The following values are all machine-learning estimates of the named functional's results, rather than calculations or measurements. Some random noise has been added.

As for an interstitial S atom sitting between the V3Pd film and the Si(110) surface (remark: an idealized interface), the solute segregation energy (energy with the dopant at its preferred interface site less that with it in the semiconductor) with ML-estimated r2SCAN comes out at -2.2 eV.
The predicted interstitial trapping energy for an extra Mn atom between lattice sites attached to the In3V cluster in Si (remark: all defects neutral), using ML-estimated HSE06, is 2.10 eV.
Within ML-estimated r2SCAN, the separation energy per unit area (after relaxation, impurity kept on the side that minimizes the energy) for an overlayer of Ta(110) on Fe2P-type Pd2Si(10-11) with 0.45 ML of Cl at the buried interface (remark: not checked against measurements) comes to 0.4 J/m².
The ML-estimated HSE06 result for the defect binding energy (pair and separate parts all uncharged, positive means bound) of the Be_Sc substitutional defect paired with Te at a site normally held by O at nearest-neighbour distance in Sc2O3 (Ia-3) is 2.58 eV.
With the ML-estimated HSE06 functional, the pairing energy (isolated neutral defects minus neutral pair, positive if bound) for zinc-blende GaAs containing substitutional Au on the Ga site and Ba occupying one Ga site as nearest neighbours works out to 0.6 eV.
Result for an extra Ag atom between lattice sites in the first coordination shell of a single Ag interstitial in Ge (Fd-3m), ML-estimated HSE06 level, defect-pair binding energy (all species neutral, positive for attraction): about 0.89 eV.
In the ML-estimated r2SCAN description of a substitutional Te atom placed at the TaGe2 (CrSi2 type)-on-Ge(111) interface (remark: an idealized interface), the segregation energy per atom (most stable interface position minus a position inside the semiconductor) is -2.3 eV.
Density functional theory with ML-estimated HSE06 puts the binding energy (energy released when two neutral defects form a neutral pair) for a pair of adjacent defects in La2O3 comprising one S atom in place of a host O atom and substitutional In on the La site at about 0.56 eV.
Based on ML-estimated HSE06, the pair binding energy for the 1NN complex of the Ru adatom with the Zr adatom in monolayer MoTe2 (remark: all defects neutral) is estimated at about -0.2 eV.
Method: ML-estimated HSE06; property: binding energy; structure: N substituting for P in the first coordination shell of a single Ag atom replacing Ga in GaP (remark: all defects neutral); value: 0.3 eV.
What does ML-estimated HSE06 give for the capture energy (drop in energy on adding one neutral interstitial to the neutral cluster) of the defect in Si (Fd-3m) made by adding interstitial Pd to a monovacancy with one Sn substituted in its first shell? 2.9 eV.
Our ML-estimated HSE06 estimate of the interstitial trapping energy (energy before capture minus energy after, neutral charge states throughout) for a vacancy decorated with four Bi on adjacent substitutional sites in silicon after capturing a single Sc interstitial is 0.99 eV.
Note that the ML-estimated r2SCAN impurity-modified work of separation for AgMg(110) on fluorite-type CoSi2(111) with a sheet density of 8.2e14 Mg atoms per cm² between them (remark: not checked against measurements) is 1.53 J/m².
Turning to the In(101)/N-ended ε-Fe2N-type Ta2N(-12-11) junction incorporating B at a dose of 8.8e14 cm^-2 (remark: not checked against measurements), the ML-estimated r2SCAN relaxed adhesion energy (work per area to split the interface, minimized over which surface keeps the impurity) amounts to 1.2 J/m2.
Property: relaxed adhesion energy (work per area to split the interface, minimized over which surface keeps the impurity); system: Al-ended V2AlC(0001) (211 MAX structure) coated with Co(0001), with Ti at a dose of 6.0e14 cm^-2 at the boundary (remark: not checked against measurements); ML-estimated r2SCAN value: about 2.38 J/m².
